Surrogate-model predictions

orthorhombic Si2N2O, Na-on-Si substitution next to Y substituting for Si by estimated HSE06 → binding energy for all-neutral constituents 1.54 eV
cubic diamond (C), Sr on the C sublattice with an extra Cl atom between lattice sites as its nearest neighbour by surrogate HSE06 → binding energy, neutral complex from neutral partners 4.35 eV
HfZrO4, Si atom at an interstitial site with charge -2, ordered ferroelectric by estimated r2SCAN → hopping barrier for long-range diffusion 1.03 eV
bulk 2H-WSe2, nearest-neighbour configuration of a single Ta atom replacing W and As at a site normally held by W by estimated HSE06 → binding energy (positive if they attract) (Fermi level at mid-gap) -0.4 eV
monoclinic ZrO2 in P21/c, Ba substituting for Zr in the first coordination shell of one Sc atom in place of a host Zr atom by ML-estimated HSE06 → charge-conserving binding energy for Ba_Zr(+1) + Sc_Zr(-1) → Ba_Zr–Sc_Zr(0) 0.92 eV
Ga2O3, Sb atom at an interstitial site [-1], β-phase by ML-predicted r2SCAN → activation energy for migration 0.44 eV
BeO in P63mc, Ta(Be) diffusing via V(Be) carrying total charge +1, wurtzite by ML-r2SCAN → migration energy 2.55 eV
α-Al2O3, complex of calcium in place of one aluminum atom and scandium on the aluminum site by ML-estimated HSE06 (remark: shallow levels aren't counted) → position of the 0/-1 level above the VBM 1.14 eV
B1 MgO, P_Mg-V_O pair by ML-predicted HSE06 (remark: shallow levels aren't counted) → +4/+3 ionization level above the VBM 1.85 eV
zinc-blende ZnTe, vacancy-assisted C on Te sites (with V_Te) in the -2 charge state by ML-predicted HSE06 → migration barrier 2.26 eV
TiO2, -1 state of mobile interstitial I, anatase by estimated r2SCAN → migration barrier 1.11 eV
bulk hexagonal BN, single La atom replacing B directly beside As occupying one B site by ML-predicted HSE06 → binding energy of the -2 complex 1.14 eV
zircon-type HfSiO4, F_i defect paired with substitutional Zr on the Si site at nearest-neighbour distance by surrogate HSE06 (remark: shallow levels aren't counted) → ε(-1/-2) − E_V 7.07 eV
polar orthorhombic HfO2, extra, interstitial chromium atom beside a zirconium atom occupying a hafnium site by ML-predicted HSE06 (remark: shallow levels aren't counted) → +2/+1 ionization level above the VBM 3.01 eV
silicon, Au occupying one Si site next to one Cl atom in an interstitial position by ML-HSE06 → pair binding energy at total charge -1 1.43 eV
3C-SiC, nearest-neighbor pair of a vacant C site and a P_C substitution by ML-predicted HSE06 → binding energy for E_F pinned at the conduction band's bottom 0.91 eV
ZrSiO4, -1 state of N interstitial, zircon-type by ML-predicted r2SCAN → rate-limiting migration barrier 1.21 eV
zinc-blende CdTe, Cr atom at an interstitial site beside a Ca atom occupying a Cd site by ML-HSE06 → equilibrium binding energy at the conduction band's bottom 0.14 eV
zinc-blende GaSb, complex of one Y atom in place of a host Ga atom and Cl substituting for Sb at nearest-neighbour separation by ML-HSE06 (remark: shallow levels aren't counted) → ε(+1/0) referenced to the valence band edge 0.36 eV
CaF2, Pt atom at an interstitial site in the +1 charge state, fluorite-type by estimated HSE06 → migration barrier 1.69 eV
cuprite Cu2O, interstitially diffusing Sn carrying total charge +2 by estimated r2SCAN → hopping barrier for long-range diffusion 0.57 eV
bixbyite In2O3, interstitial Cr beside Cl substituting for O by ML-estimated HSE06 → fixed-charge binding energy (q = +1) 0.02 eV
wurtzite ZnO, Mo-on-Zn substitution paired with N on the O sublattice at nearest-neighbour distance by ML-estimated HSE06 (remark: shallow levels aren't counted) → (+2/+1) level measured from the valence band maximum 1.3 eV
bulk 2H-WS2, substitutional Be on the W site paired with a single Mg atom replacing W at nearest-neighbour distance by surrogate HSE06 (remark: shallow levels aren't counted) → -1/-2 level, VBM-referenced 0.73 eV
InGaZnO4 in P2/m, Te-on-O substitution with the Sr-on-Ga substitution as its nearest neighbour, an ordered alloy by ML-HSE06 (remark: shallow levels aren't counted) → +4/+3 level relative to the VBM 0.1 eV
zinc-blende AlAs, substitutional Ba on the Al sublattice next to an O atom occupying an As site by surrogate HSE06 (remark: shallow levels aren't counted) → +2/+1 thermodynamic level (from VBM) 0.08 eV
hexagonal GaN, Lu atom occupying a Ga site next to substitutional Na on the Ga sublattice by ML-estimated HSE06 (remark: shallow levels aren't counted) → transition level for 0/-1 relative to the VBM 0.66 eV
GeO2 in P3121, W interstitial with charge +3, α-quartz by ML-predicted r2SCAN → migration barrier 1.46 eV
wurtzite AlN in P63mc, complex of La on the Al sublattice and a vacancy left by a missing Al atom at nearest-neighbour separation by ML-estimated HSE06 (remark: shallow levels aren't counted) → thermodynamic -1/-2 level above the valence band 2.53 eV
2H-MoS2 in P63/mmc, Re_Mo substitutional defect next to the C-on-Mo substitution by surrogate HSE06 (remark: shallow levels aren't counted) → charge transition level (0/-1) below the conduction band minimum 0.74 eV
zinc-blende InP, cadmium substituting for indium paired with scandium replacing an indium atom by ML-HSE06 → energy gain upon Cd_In(-1) + Sc_In(0) → Cd_In–Sc_In(-1) 0.01 eV
In0.5Ga0.5As, with In and Ga in alternate (001) planes (the real alloy is mostly random), substitutional Hf on the In site directly beside Zn on the Ga sublattice by surrogate HSE06 → charge-neutral pair binding energy 0.91 eV